# ML estimates for real and hypothetical materials (not first-principles results)

Formula  Space group  Theory  Remark  Result
Cu4Na22O13  No. 87  ML-HSE  -  estimated band-gap energy 2.66 eV
Mo2Fe4GeSi2(100) surface  No. 221  ML-r²SCAN  -  adsorption energy E_ads of O at the r2SCAN level -1.31 eV
amorphous Nb0.7B0.16Si0.14  -  ML-r²SCAN  a learned potential made the glass  per-atom formation energy -0.24 eV/atom
Sr2MgWO6  P21/c  ML-r2SCAN+rVV10  -  hole effective mass 3.3 m0